Machine-learning estimates, not calculations

Ce(111) on Sn-ended Zr2SnC(0001) (211 MAX structure); ML-predicted r2SCAN+rVV10 (remark: this method has passed no lab check, and failed one on pairs that react); work of separation 2.8 J/m²
hexagonal NbN(10-12) deposited on tetragonal Pt2Si(101); ML-predicted r2SCAN+rVV10; work of separation 3.67 J/m²
cubic FeNi3(100) deposited on pyrochlore Gd2Ti2O7(100); ML-predicted r2SCAN+rVV10 (remark: this method failed a lab check: work of separation); work of separation 1.7 J/m²
P63/mmc Zn(0001) on P-3m1 AgScSe2(10-12); ML-predicted r2SCAN+rVV10 (remark: this method failed a lab check: work of separation); work of separation 0.71 J/m²
LaAlO3(11−20) covered by Fe(110); ML-predicted r2SCAN+rVV10 (remark: this method failed a lab check: a work of adhesion's change between two substrates); work of separation 1.51 J/m²
tetragonal Ba2SnO4(001) deposited on cubic perovskite RbGeI3(100); ML-predicted r2SCAN+rVV10; work of separation 0.47 J/m²
rhombohedral SrCeN2(10-14) deposited on tetragonal Cu2ZnGeS4(001); ML-predicted r2SCAN+rVV10; work of separation 1.43 J/m²
B-terminated ScB2(0001) covered by Na(110); ML-predicted r2SCAN+rVV10 (remark: this method has passed no lab check, and failed one on pairs that react); work of separation 2.29 J/m²
Pm-3m NiAl(110) on Pnma Sr3SiO(010); ML-predicted r2SCAN+rVV10 (remark: this method failed a lab check: work of separation); work of separation 1.29 J/m²
tetragonal Cu2CdSnS4(001) deposited on tetragonal SnO(001); ML-predicted r2SCAN+rVV10; work of separation 0.57 J/m²
hexagonal TaSi2(10-11) deposited on cubic PbTe(111); ML-predicted r2SCAN+rVV10 (remark: this method failed a lab check: work of separation); work of separation 0.94 J/m²
orthorhombic VB(010) deposited on tetragonal HgCdTe2(001) [zincblende (100)]; ML-predicted r2SCAN+rVV10 (remark: this method failed a lab check: work of separation); work of separation 2.26 J/m²
Ni(001) on MgB2(10−11) (aluminium diboride structure); ML-predicted r2SCAN+rVV10 (remark: this method has passed no lab check, and failed one on pairs that react); work of separation 4.25 J/m²
Zr(0001) on NbSi2(11−21) (C40 structure); ML-predicted r2SCAN+rVV10 (remark: this method has passed no lab check, and failed one on pairs that react); work of separation 4.22 J/m²
Pm-3m HoRh(111) on P-6m2 LiPd(0001); ML-predicted r2SCAN+rVV10; work of separation 2.89 J/m²
tetragonal FePt(100) deposited on orthorhombic TiSi(001); ML-predicted r2SCAN+rVV10; work of separation 3.58 J/m²